{"compound": "interface of Al0.25Ga0.75P with AlAs on GaP(001)", "method": "ML-HSE06 with spin–orbit coupling", "remark": "this method failed a lab check", "E_v(Al0.25Ga0.75P) - E_v(AlAs) [eV]": -0.3}